non-crystalline HfSnTeS (atomic ratio Hf:Sn:Te:S = 13:6:52:29)
functional: ML-r2SCAN+rVV10
remark: a learned potential made the glass
formation energy: -0.36 eV/atom

non-crystalline GeAsS (atomic ratio Ge:As:S = 26:38:36)
functional: ML-r2SCAN+rVV10
remark: a learned potential made the glass
formation energy: -0.07 eV/atom

amorphous Ta74K26 oxynitride with 14% N
functional: ML-r2SCAN+rVV10
remark: a learned potential made the glass
formation energy: -2.70 eV/atom

non-crystalline SiSbTeSe (atomic ratio Si:Sb:Te:Se = 29:48:19:4)
functional: ML-r2SCAN+rVV10
remark: a learned potential made the glass
formation energy: 0.10 eV/atom

amorphous Sb34Si7Ga59
functional: ML-r2SCAN+rVV10
remark: a learned potential made the glass
formation energy: 0.07 eV/atom

non-crystalline CaTiH (atomic ratio Ca:Ti:H = 76:15:9, 2.190 g/cm3)
functional: ML-r2SCAN+rVV10
remark: a learned potential made the glass
formation energy: 0.12 eV/atom

amorphous Ta46Al35N19
functional: ML-r2SCAN
remark: a learned potential made the glass
formation energy: -0.41 eV/atom

amorphous B59Lu32Ca9 oxide
functional: ML-r2SCAN+rVV10
remark: a learned potential made the glass
formation energy: -3.08 eV/atom